Rough figures, taken from calculations and perturbed at random

wurtzite GaN, 1NN complex of Al at a site normally held by Ga with a single B atom replacing Ga | approximate HSE06 | binding energy when E_F lies at the valence band's top: -0.17 eV
low quartz (SiO2), one Zr atom in place of a host Si atom immediately neighbouring As at a site normally held by Si | approximate HSE06 | binding energy for all-neutral constituents: 0.44 eV
Si2N2O (Cmc21), O_N-V_N complex | approximate HSE06 (remark: v_N(0) can rearrange into a lower defect; v_N can rearrange into a lower defect) | binding energy with pair and constituents neutral: 3.71 eV
monoclinic HfO2 (P21/c), W_Hf-V_O pair | approximate HSE06 | (-1/-2) level measured from the valence band maximum: 4.83 eV
AlAs (F-43m), interstitial phosphorus diffusion, zinc-blende, charge +1 | approximate r2SCAN | migration barrier (in all three dimensions): 0.8 eV
HfZrO4 (Pc), Sc occupying one Hf site in the first coordination shell of F occupying one O site, an ordered alloy | approximate HSE06 | +1/0 level, VBM-referenced: 0.5 eV
B1 MgO, one Ga atom in place of a host Mg atom as a nearest neighbour of Ti occupying one Mg site | approximate HSE06 | position of the +1/-1 level above the VBM: 6.07 eV
diamond cubic Si, substitutional indium on the silicon sublattice beside a bismuth atom occupying a silicon site | approximate HSE06 | energy lowering upon pairing, Bi_Si(+1) + In_Si(-1) → Bi_Si–In_Si(0): 0.2 eV
hexagonal La2O3, nearest-neighbor pair of N on the O site and Ge substituting for La | approximate HSE06 | transition level above valence band (+3/+2): 1.91 eV
β-Ga2O3, Fe_Ga-Si_Ga pair | approximate HSE06 | complex binding energy, Fe_Ga(-1) + Si_Ga(+1) → Fe_Ga–Si_Ga(0): 0.38 eV
Ru (P63/mmc), Mn(Ru) diffusing via V(Ru), hcp | approximate r2SCAN | rate-limiting migration barrier (in all three dimensions): 2.3 eV
bulk 2H-WS2, N_S-Ta_W pair | approximate HSE06 | -1/-2 ionization level above the VBM: 0.78 eV
zircon, ZrSiO4, F on O's site next to a vacancy of O | approximate HSE06 | transition level above valence band (-1/-2): 5.94 eV
bulk hexagonal BN, In interstitial in the +1 charge state | approximate r2SCAN | migration barrier (within the (0 0 1) plane): 0.04 eV
bixbyite In2O3, W on In's site next to a vacancy of In | approximate HSE06 (remark: the host may rearrange around W_In–v_In(+3)) | transition level above valence band (+3/0): 1.46 eV
zinc-blende ZnS, Cl on S's site next to Na on Zn's site | approximate HSE06 | binding energy with the Fermi level at the valence band's top: 0.62 eV
SiC, interstitially diffusing Fe with charge 0, 4H, unpaired electrons: 2 | approximate r2SCAN | diffusion barrier (within the (0 0 1) plane): 2.22 eV
InGaZnO4 (P2/m), Li on Zn's site next to interstitial F, an ordered alloy | approximate HSE06 (remark: Li_Zn–F_i can rearrange into a lower defect; F_i can rearrange into a lower defect) | energy released by the reaction Li_Zn(-1) + F_i(-1) → Li_Zn–F_i(-2): -0.43 eV
monoclinic ZrO2, C occupying one O site and substitutional Ca on the Zr site on neighbouring sites | approximate HSE06 (remark: the host may rearrange around C_O–Ca_Zr(+1)) | +1/-1 thermodynamic level (from VBM): 3.85 eV
Si3N4 (P63/m), S_N with a neighbouring V_N in the +2 charge state, β-phase | approximate HSE06 | activation energy for migration (in all three dimensions): 5.32 eV
zinc-blende BAs, extra, interstitial H atom paired with a H atom at an interstitial site | approximate HSE06 | charge-conserving binding energy for H_i(0) + H_i(0) → H_i–H_i(0): 2.35 eV
wurtzite AlN, interstitially diffusing Br, q = -1 | approximate r2SCAN (remark: r2SCAN's barrier changed by +0.30 eV from the smaller supercell to the larger, so it may not be converged in the cell's size) | kinetic barrier to long-range diffusion (within the (0 0 1) plane): 0.77 eV
YOF (R-3m), W migration by the interstitial mechanism, rhombohedral, charge +6 | approximate r2SCAN (remark: r2SCAN's barrier changed by -1.82 eV from the smaller supercell to the larger, so it may not be converged in the cell's size; In r2SCAN another form that isn't compact lies up to 0.2 eV below the one that the barrier counts from; In r2SCAN the search met a form with two or more host atoms on other elements' sites, 4.0 eV under the path's top; The r2SCAN search in 96 sites also met a path whose top is at only about 1.3 eV; The lowest form's or the saddle's largest moves, in the smaller cell and then in HSE06, add up to over 0.8 Å, so HSE06's value is less sure) | activation energy for migration (within the (0 0 1) plane): 1.13 eV
zinc-blende InP, P occupying one In site directly beside one N atom in place of a host P atom | approximate HSE06 | binding energy (positive if they attract) (N_P(0) + P_In(+2) → N_P–P_In(+2)): -0.05 eV
bixbyite Y2O3, one O atom in an interstitial position adjacent to one O atom in an interstitial position | approximate HSE06 (remark: O_i–O_i(-4) is lower with its parts further apart) | position of the -2/-4 level above the VBM: 2.95 eV
zinc-blende GaAs (F-43m), Cu on Ga's site next to Zn on Ga's site | approximate HSE06 | neutral binding energy: 0.21 eV
α-Al2O3, complex of a germanium atom occupying an aluminum site and substitutional titanium on the aluminum sublattice | approximate HSE06 (remark: some electrons of Ge_Al–Ti_Al(-3) may be the host's own) | -3/-4 ionization level above the VBM: 8 eV
TiO2, Ag_int with charge +2, anatase, unpaired electrons: 1 | approximate r2SCAN | energy barrier for diffusion (excluding formation) (in all three dimensions): 1.35 eV
BeO (P63mc), interstitial F carrying total charge +1, wurtzite | approximate r2SCAN (remark: At the highest saddle the closed shell isn't the lowest electronic state) | energy barrier for diffusion (excluding formation) (in all three dimensions): 1.9 eV
InGaAs2 (P-4m2), O migration by the interstitial mechanism, ordered zinc-blende, charge 0 | approximate HSE06 | migration energy (within the (0 0 1) plane): 1.38 eV
YF3 (Pnma), mobile interstitial Co carrying total charge 0, orthorhombic, unpaired electrons: 1 | approximate r2SCAN | migration barrier (along [0 1 0]): 0.31 eV
SnO2 (P42/mnm), vanadium migration by the interstitial mechanism, rutile, charge +3, unpaired electrons: 2 | approximate HSE06 | migration energy barrier along the [0 0 1] direction: 0.33 eV